Surrogate-model predictions

Q: What does ML-predicted r2SCAN+rVV10 give for NbB2(10-11) on top of CdF2(110) (remark: this method failed a lab check: work of separation)?
A: The work of separation is 1.18 J/m².

Q: What does ML-predicted r2SCAN+rVV10 give for BP(111)B on top of Cu2HgSiS4(010)?
A: The work of separation is 0.69 J/m².

Q: What does ML-predicted r2SCAN+rVV10 give for ZrGeTe4(010) on top of K2PtS2(011)?
A: The work of separation is 0.25 J/m².

Q: What does ML-predicted r2SCAN+rVV10 give for Cu(110) on top of HfSiS(001)?
A: The work of separation is 1.32 J/m².

Q: What does ML-predicted r2SCAN+rVV10 give for Te(10-10) on top of LaYO3(100)?
A: The work of separation is 0.67 J/m².

Task: estimate the ML-predicted r2SCAN+rVV10 result for MnIr(112) on top of Nb6C5(11-1).
Answer: work of separation 3.85 J/m²

Q: What does ML-predicted r2SCAN+rVV10 give for YF3(101) on top of YI3(0001)?
A: The work of separation is 0.19 J/m².

Q: What does ML-predicted r2SCAN+rVV10 give for TiH2(112) on top of HfIr3(110)?
A: The work of separation is 4.11 J/m².